Values estimated by a neural network for possibly hypothetical materials:

| Formula | Symmetry | Case | Method | WF [eV] |
|---|---|---|---|---|
| Al₂SnTe₃ | #71 | (001) face | ML-RPBE | 4.1 |